Rough figures, taken from calculations and perturbed at random

With approximate HSE06, we obtain for C on O's site next to a vacancy of O in HfO2 (space group Pca21) a charge-state transition level (3+/2+) referenced to the VBM of 2.68 eV.

With approximate HSE06, we obtain for a substitutional N impurity at the O site paired with a substitutional Mg impurity at the Al site in rhombohedral lanthanum aluminium oxide (space group R-3c, #167) a charge-state transition level (3+/2+) referenced to the VBM of 1.41 eV.

With approximate HSE06, we obtain for a substitutional Ti impurity at the Si site paired with a substitutional S impurity at the C site in 4H-carborundum a charge-state transition level (+/0) referenced to the VBM of 2.77 eV.